Approximate values: calculated results with some random noise added.

Entry for a pair made of a nitrogen-on-selenium substitution and a rhenium-on-tungsten substitution in 2H-tungsten diselenide (remark: at or just beyond a band edge in HSE06): approximate DFT-HSE06 charge-state transition level (-1/0) referenced to the VBM = 1.1 eV.
Approximate DFT-HSE06 puts the impurity segregation energy (interface minus bulk GaAs) for interfacial Mg occupying Ga or In lattice sites in the In0.5Ga0.5P/GaAs(001) heterostructure (1.56 x 10^14 cm^-2) at -0.20 eV.
Evaluating the metastable charge-state transition level (+2/+3) under the CBM for a pair made of a sulfur-on-oxygen substitution and a zirconium-on-hafnium substitution in monoclinic hafnium oxide (P21/c) with approximate DFT-HSE06 gives about 4.52 eV.
As for a pair made of a lanthanum-on-hafnium substitution and a tantalum-on-hafnium substitution in monoclinic hafnium oxide (P21/c), the charge-state transition level (-1/0) referenced to the VBM with approximate DFT-HSE06 comes out at 4.86 eV.
The short answer is that the approximate DFT-r2SCAN formation energy ΔE_f per vacancy for vacancy-mediated platinum diffusion on the copper sublattice in fcc copper is 0.7 eV.
For vacancy-mediated selenium diffusion on the tellurium sublattice in zincblende zinc telluride (net charge 0), approximate DFT-r2SCAN gives the migration barrier in all three dimensions as 1.63 eV.
Entry for Ga on Al's site next to Zn on Al's site in alpha-Al2O3 (R-3c) (remark: some electrons of Ga_Al–Zn_Al(-3) may be the host's own; some electrons of Ga_Al(-2) may be the host's own): approximate PBE0 binding energy E_b (Ga(Al)′′ + Zn(Al)′ -> (Ga(Al)-Zn(Al))′′′, energy cost of separating the pair) = about -0.39 eV.
[approximate DFT-HSE06] The transfer energy from bulk Si to bulk Ge for In substituting for Ge or Si at the Ge/Si(111) heterointerface (1.95 x 10^14 cm^-2) is about -0.54 eV.
We report the approximate DFT-r2SCAN Gibbs energy of GB segregation for Ta with Se in solid solution (600 K) as about -2.9 eV.
Method: approximate DFT-HSE06; property: binding energy E_b (neutral defects, energy cost of separating the pair); structure: a pair made of a tin-on-indium substitution and an interstitial hydrogen atom in CuAu-I ordered In0.5Ga0.5As (modeled as an ordered alloy); value: -0.1 eV.
Going by approximate r2SCAN (VASP, unrelaxed), the electron Schottky barrier shift Δφ_Bn for P for Si in plane 3 (site 1, with 2 Ge and 2 Si as neighbours) at a contact of amorphous Ti0.50(Si,Ge)0.50 on Si0.5Ge0.5, sample 1 should be about -0.6 eV.
The approximate DFT-HSE06 prediction for the segregation energy from bulk Ge of Pb substituting for Ge or Si at the Ge/Si(110) heterointerface (1.59 x 10^14 cm^-2) is about -0.02 eV.
